Estimated by a model fitted to DFT

With ML-HSE06, we obtain for a complex of a C_Hf substitution and niobium in place of one hafnium atom in polar orthorhombic HfO2 a binding energy (positive if they attract) (C_Hf(-4) + Nb_Hf(-2) → C_Hf–Nb_Hf(-6)) of 0.11 eV.
Calculations on the P_Si-Zr_Si complex in β-Si3N4 (P63/m) with estimated HSE06 yield a neutral complex dissociation energy of 1.32 eV.